Figure 3. Structure of SrC3O3N7, whose ML-estimated band-gap energy is 3.86 electronvolts.
The ML-estimated bandgap of IrLi2O6Te takes the value 1.19 eV.
Bear in mind that Hg3AsS2.8Se1.2F has an ML-estimated bandgap of 2.46 eV.
The ML-estimated forbidden gap of the thallium zinc telluride Tl2Zn3Te4 takes the value 1.21 eV.